Learned estimates of DFT results for materials that may not exist (not first-principles results).

[ML-r2SCAN+rVV10] Li2SiO3 (100)/Re (0001) interface (remark: this method failed a lab check): work of separation = 0.60 J/m²
[ML-r2SCAN+rVV10] WO3 (001)/Ni (001) interface (remark: this method failed a lab check): work of separation = 1.17 J/m²
[ML-r2SCAN+rVV10] Co(0001) on Ta2C(0001) (anti-CdI2 structure) (remark: this method failed a lab check): work of separation = 5.37 J/m²
[ML-r2SCAN+rVV10] Cu(111) on MoSi2(001) (molybdenum disilicide structure) (remark: this method failed a lab check): work of separation = 3.31 J/m²
[ML-r2SCAN+rVV10] Co(0001) on SrF2(111) (fluorite structure) (remark: this method failed a lab check): work of separation = 0.50 J/m²
[ML-r2SCAN+rVV10] V(110) on ZrSi(210) (FeB structure) (remark: this method failed a lab check): work of separation = 3.88 J/m²
[ML-r2SCAN+rVV10] Si-terminated RuSi (111)/Tl (0001) interface (remark: this method failed a lab check): work of separation = 1.47 J/m²
[ML-r2SCAN+rVV10] Ni2B (101)/Pd (111) interface (remark: this method failed a lab check): work of separation = 4.07 J/m²
[ML-r2SCAN+rVV10] La2O3 (0001)/Ni (001) interface (remark: this method failed a lab check): work of separation = 1.54 J/m²
[ML-r2SCAN+rVV10] Ti-terminated TiB2 (0001)/Al (001) interface (remark: this method failed a lab check): work of separation = 4.20 J/m²
[ML-r2SCAN+rVV10] Ga-terminated Ti2GaC (0001)/Cr (110) interface (remark: this method failed a lab check): work of separation = 3.63 J/m²
[ML-r2SCAN+rVV10] baddeleyite-type ZrO2 (−111)/W (110) interface (remark: this method failed a lab check): work of separation = 1.85 J/m²